In0.6875Ga0.3125As/AlAs0.25Sb0.75 heterojunction (substrate: In0.8125Ga0.1875P(110)) | ML-HSE06 + SOC (remark: this method failed a lab check) | electron barrier from the first layer into the second 0.60 eV
In0.4375Ga0.5625As0.25P0.75/Al0.3125Ga0.6875As heterojunction (substrate: Si0.5Ge0.5(001)) | ML-HSE06 + SOC (remark: this method failed a lab check) | electron barrier from the first layer into the second 0.17 eV
Si0.75Ge0.25/Zn0.6875Mg0.3125Se heterojunction (substrate: Si(001)) | ML-HSE06 + SOC (remark: this method failed a lab check) | electron barrier from the first layer into the second 0.19 eV
AlSb/Cd0.375Mg0.625S0.3125Se0.6875 on InP(001) | ML-HSE06 + SOC (remark: this method failed a lab check) | electron barrier from the first layer into the second -0.50 eV